NaLi<sub>5</sub>Cl<sub>6</sub> (space group C2/m) / ML-r²SCAN / effective mass of electrons 0.5 m₀
Ba<sub>2</sub>CaV<sub>2</sub>O<sub>8</sub> (space group R-3m), carriers: electrons / ML-HSE06 with spin-orbit coupling where it matters, over all directions / effective mass of electrons 2.1 m₀